Rough figures, taken from calculations and perturbed at random

formula  symmetry  system  functional  remark  result
diamond  -  single O atom replacing C with Sn on the C sublattice as its nearest neighbour  approximate HSE06  -  binding energy of the complex formed via O_C(-2) + Sn_C(0) → O_C–Sn_C(-2) 4.98 eV
Hf0.5Zr0.5O2 in hafnia's polar orthorhombic form, with Hf and Zr in alternate (001) planes  -  complex of aluminum replacing a hafnium atom and a silicon atom occupying a hafnium site  approximate HSE06  -  binding energy in the neutral charge state 0.44 eV
monoclinic HfO2  -  C_O-Zr_Hf complex  approximate HSE06  -  energy released by the reaction C_O(+3) + Zr_Hf(0) → C_O–Zr_Hf(+3) -0.1 eV
wurtzite GaN  -  first-neighbour pair formed by Mn at a site normally held by Ga and Sn substituting for Ga  approximate HSE06  -  pair binding energy for a Fermi level at mid-gap 0.51 eV
alpha-Al2O3  R-3c  interstitial H beside a missing Al atom  approximate HSE06  v_Al can rearrange into a lower defect  complex binding energy for total charge 0 2.07 eV
α-quartz SiO2  -  C on O's site next to interstitial K  approximate HSE06  -  binding energy (positive if they attract) (C_O(-1) + K_i(+1) → C_O–K_i(0)) 1.85 eV
beta-Ga2O3  C2/m  Ge on Ga's site next to Sn on Ga's site  approximate HSE06  -  binding energy (positive if they attract) (between neutral defects) -0.92 eV
4H-SiC  -  Be on Si's site next to interstitial F  approximate HSE06  Be_Si–F_i can rearrange into a lower defect  binding energy (positive if they attract) (Be_Si(-1) + F_i(+1) → Be_Si–F_i(0)) 2.61 eV
monoclinic ZrO2  P21/c  complex of fluorine substituting for oxygen and a missing oxygen atom  approximate HSE06  -  energy gain upon F_O(+1) + v_O(+1) → F_O–v_O(+2) -0.16 eV
rock-salt MgO  -  one Na atom in place of a host Mg atom next to the Mg monovacancy  approximate HSE06  -  fixed-charge binding energy (q = 0) 0.34 eV
wurtzite ZnO  -  substitutional Cl on the O sublattice next to Cu substituting for Zn  approximate HSE06  -  binding energy (Fermi level at the valence band's top) 0.16 eV
2H-MoS2  P63/mmc  complex of tungsten on the molybdenum site and a hydrogen atom at an interstitial site  approximate HSE06  -  binding energy (positive if they attract) (W_Mo(0) + H_i(+1) → W_Mo–H_i(+1)) -0.19 eV
β-Si3N4  -  Ge_Si-Mg_Si pair  approximate HSE06  -  energy lowering upon pairing, Ge_Si(0) + Mg_Si(-1) → Ge_Si–Mg_Si(-1) -0.14 eV
bixbyite Y2O3  -  Ge on the Y site next to a missing O atom  approximate HSE06  some electrons of Ge_Y(-3) may be the host's own  fixed-charge binding energy (q = -3) 1.97 eV
wurtzite AlN  P63mc  B_Al-C_N pair  approximate HSE06  -  binding energy of the complex formed via B_Al(0) + C_N(0) → B_Al–C_N(0) 0.78 eV